# Properties predicted by machine learning for real and hypothetical materials (not simulated directly)

ML-r2SCAN gives Ga3HfY (space group Cmcm) a modulus of rigidity (G) of 67 GPa.
ML-r2SCAN+rVV10 gives C5H5PbO4 (space group P21) a modulus of rigidity (G) of 12 GPa.
ML-LDA gives ScPd6P4 (space group P-6m2) a modulus of rigidity (G) of 39 GPa.
ML-r2SCAN gives NbO6SrW (space group Pmn21) a modulus of rigidity (G) of 69 GPa.